Estimated by a model fitted to DFT

indium antimonide (110)/hafnium triselenide (001)
functional: surrogate r²SCAN+rVV10
work of separation (WoS): 0.23 J/m2

ferroelectric orthorhombic zirconia (110)/indium oxide (110)
functional: surrogate r²SCAN+rVV10
work of separation (WoS): 2.98 J/m2

cubic carbon (110)/lead fluoride (111)
functional: surrogate r²SCAN+rVV10
work of separation (WoS): 0.73 J/m2

LaMg2 (110)/ScPdSb (100)
functional: surrogate r²SCAN+rVV10
remark: this method failed a lab check: work of separation
work of separation (WoS): 1.84 J/m2

rhodium (111)/β-silicon nitride-structured silicon nitride (0001) interface
functional: surrogate r²SCAN+rVV10
remark: this method failed its lab check
interfacial cleavage energy: 2.71 J/m2

trinickel diselenide (01-12)/bismuth selenide (0001)
functional: surrogate r²SCAN+rVV10
remark: this method failed a lab check: work of separation
work of separation (WoS): 0.23 J/m2

Y4C5 (100)/RbYS2 (0001)
functional: surrogate r²SCAN+rVV10
remark: this method failed a lab check: work of separation
work of separation (WoS): 0.19 J/m2

LiPb (01-12)/V3Sn (100)
functional: surrogate r²SCAN+rVV10
work of separation (WoS): 1.85 J/m2

rhodium (111)/SrVO3 (110) interface
functional: surrogate r²SCAN+rVV10
remark: this method has passed no lab check, and failed one on pairs that react
interfacial cleavage energy: 1.42 J/m2

calcium (100)/yttrium monoselenide (100)
functional: surrogate r²SCAN+rVV10
work of separation (WoS): 1.03 J/m2

Y4C5 (110)/TaNi3 (001)
functional: surrogate r²SCAN+rVV10
work of separation (WoS): 2.97 J/m2

IrGe4 (10-11)/palladium diantimonide (100)
functional: surrogate r²SCAN+rVV10
work of separation (WoS): 1.47 J/m2

VNi3 (112)/Ti3AlN (100)
functional: surrogate r²SCAN+rVV10
work of separation (WoS): 4.05 J/m2

LaAsTe (001)/RbDyO2 (10-11)
functional: surrogate r²SCAN+rVV10
work of separation (WoS): 0.75 J/m2

gold (110)/nickel nitride (10-11)
functional: surrogate r²SCAN+rVV10
work of separation (WoS): 3.65 J/m2

mercuric fluoride (110)/BiAlO3 (11-20)
functional: surrogate r²SCAN+rVV10
work of separation (WoS): 1.88 J/m2